ML-r2SCAN+rVV10 with HSE06 band edges predicts that Ag(001) on orthorhombic perovskite-structured NaTaO$_3$(001) has an electron Schottky barrier of 0.21 eV.
ML-PBEsol+SOC gives YIr2Al2 (space group I4/mmm) a bulk resistivity at room temperature of 19.4 μΩ·cm.